Mg<sub>8</sub>Pd<sub>4</sub>SiZn<sub>7</sub> (space group C2/m, monoclinic); ML-r2SCAN; visible light transmittance of a 10 nm film 21.8 %
CNbSnTa (space group P-3m1, trigonal); ML-r2SCAN; visible light transmittance of a 10 nm film 29.3 %